Estimated by a model fitted to DFT

Formula, Method, Work of separation [J m-2]
Pm-3m TlCl(110) on Pnma SrCaGe(001), surrogate r2SCAN+rVV10, 1.08